Calculated results with some random noise added

monoclinic HfO2 in P21/c, monoclinic, Au_i diffusion, +3 charge state by approximate DFT (r2SCAN) -> three-dimensional migration energy 3.77 eV